All results below come from a machine-learned surrogate that estimates what the named method would give; none is a calculation or measurement. Some random noise has been added.

Density functional theory with ML-estimated r²SCAN puts the dopant segregation energy (best interface site relative to the semiconductor interior, negative if the interface is preferred) for an interstitial nitrogen atom at the buried interface of ZrSi₂ (C49)-covered Ge(110) (remark: an idealized interface) at -2.7 eV.
For Bi on O's site next to interstitial Ru in rutile SnO2 (P42/mnm), the binding energy E_b (energy released on pairing) for neutral pair from neutral constituents expected from ML-estimated HSE06 is 0.6 eV.
The entry for a complex of a gallium-on-silicon substitution and a copper-on-germanium substitution in zinc-blende SiGe (ordered alloy structure) records the ML-estimated HSE06 complex binding energy (energy released on pairing) for neutral defects as 0.1 eV.
For reference, the ML-estimated HSE06 capture energy (drop in energy on adding one neutral interstitial to the neutral cluster) for the complex formed when interstitial nitrogen joins a vacant site bordered by two Si in substitutional positions in Ge is 4.0 eV.
The ML-estimated r²SCAN value of the segregation energy per dopant atom for the ruthenium interstitial in the interfacial region of MnSi/SiGe(001) (remark: an idealized interface) is -2.43 eV.
Q: What is the ML-estimated HSE06 binding energy (neutral pair from neutral constituents, isolated defects minus complex) for Li on Mo's site next to vanadium on Mo's site in 2H-MoS2 (P63/mmc)? A: about 0.70 eV.
If you need the interfacial dopant segregation energy for boron on the Si sublattice at the junction of Ga and SiGe(001) (remark: an idealized interface), ML-estimated r²SCAN gives -0.10 eV.
